Surrogate-model predictions

tetragonal CaCrO4 (100) on a tetragonal Ba2PbO4 (112) substrate / ML-r²SCAN+rVV10 / work of separation 0.83 J/m²
orthorhombic Ni3B (001) on an orthorhombic WTe2 (001) substrate / ML-r²SCAN+rVV10 / work of separation 1.38 J/m²
orthorhombic SrY2O4 (001) on a cubic CaF2 (111) substrate / ML-r²SCAN+rVV10 / work of separation 0.99 J/m²
orthorhombic RuB2 (001) on a monoclinic ZrO2 (110) substrate / ML-r²SCAN+rVV10 (remark: this method failed a lab check: work of separation) / work of separation 2.04 J/m²
P-62m Pd2Si(10-10) on Pm-3m TmMg(100) / ML-r²SCAN+rVV10 / work of separation 3.53 J/m²
Im-3m Ta(100) on Pm-3m Fe4N(110) / ML-r²SCAN+rVV10 / work of separation 4.13 J/m²
hexagonal Ho (10-10) on a hexagonal Re (0001) substrate / ML-r²SCAN+rVV10 / work of separation 3.89 J/m²
cubic NdSe (100) on a cubic UO3 (110) substrate / ML-r²SCAN+rVV10 (remark: this method failed a lab check: work of separation) / work of separation 1.92 J/m²
cubic Mo (110) on a hexagonal LiO (0001) substrate / ML-r²SCAN+rVV10 (remark: this method failed a lab check: work of separation) / work of separation 0.82 J/m²
P-6m2 WC(10-11) on I4/mmm Y2BiO2(001) / ML-r²SCAN+rVV10 / work of separation 2.79 J/m²
Pb (001)/WSi2 (001) (molybdenum disilicide type) interface / ML-r²SCAN+rVV10 (remark: this method has passed no lab check, and failed one on pairs that react) / work of separation 1.5 J/m²
Fm-3m BaS(100) on P3121 Te(10-10) / ML-r²SCAN+rVV10 / work of separation 0.39 J/m²
cubic Fe (100) on a cubic CuI (100) substrate / ML-r²SCAN+rVV10 (remark: this method failed a lab check: work of separation) / work of separation 1.2 J/m²
Pm-3m AuZn(110) on P-3m1 SiTe2(0001) / ML-r²SCAN+rVV10 / work of separation 0.89 J/m²
Cmmm Ta5B6(010) on F-43m YPtSb(110) / ML-r²SCAN+rVV10 (remark: this method failed a lab check: work of separation) / work of separation 3.04 J/m²
trigonal Ta2N (0001) on a tetragonal TiH2 (101) substrate / ML-r²SCAN+rVV10 / work of separation 4.34 J/m²
hexagonal Si3N4 (10-10) on a monoclinic GdTaO4 (010) substrate / ML-r²SCAN+rVV10 / work of separation 1.56 J/m²
tetragonal MnIr (112) on a tetragonal Ir3Si (001) substrate / ML-r²SCAN+rVV10 / work of separation 4.86 J/m²
hexagonal Ti3SiC2 (0001) on a tetragonal NbAs (101) substrate / ML-r²SCAN+rVV10 / work of separation 3.71 J/m²
tetragonal MoO2 (100) on a monoclinic As2Te3 (001) substrate / ML-r²SCAN+rVV10 (remark: this method failed a lab check: work of separation) / work of separation 0.32 J/m²
P63mc GaN(10-10) on P4/nmm SnO(001) / ML-r²SCAN+rVV10 / work of separation 0.56 J/m²
F-43m GaP(110) on R-3m Bi2Te2Se(0001) / ML-r²SCAN+rVV10 / work of separation 0.27 J/m²
C2/m MgV2O6(001) on Pnma Ca2SiO4(110) / ML-r²SCAN+rVV10 / work of separation 1.06 J/m²
cubic NbN (100) on a cubic CsBr (100) substrate / ML-r²SCAN+rVV10 (remark: this method failed a lab check: work of separation) / work of separation 0.49 J/m²
Fm-3m Co(111) on P63/m Sr3GaN3(0001) / ML-r²SCAN+rVV10 (remark: this method failed a lab check: work of separation) / work of separation 2.31 J/m²
orthorhombic BiTi8O7 (010) on a rhombohedral Ni3Se2 (10-11) substrate / ML-r²SCAN+rVV10 / work of separation 1.05 J/m²
cubic HoHg (100) on a monoclinic BiVO4 (010) substrate / ML-r²SCAN+rVV10 (remark: this method failed a lab check: work of separation) / work of separation 3.57 J/m²
cubic PdGa (111) on a cubic K2Te (111) substrate / ML-r²SCAN+rVV10 (remark: this method failed a lab check: work of separation) / work of separation 0.57 J/m²
cubic NbN (100) on a cubic CuAu3 (100) substrate / ML-r²SCAN+rVV10 / work of separation 2.03 J/m²
tetragonal La2BiO2 (103) on a hexagonal Tm (10-11) substrate / ML-r²SCAN+rVV10 / work of separation 2.31 J/m²
hexagonal Cd (10-10) on a cubic Ni3Si (110) substrate / ML-r²SCAN+rVV10 / work of separation 3.14 J/m²
tetragonal CoSn2 (110) on a cubic YB12 (110) substrate / ML-r²SCAN+rVV10 / work of separation 2.44 J/m²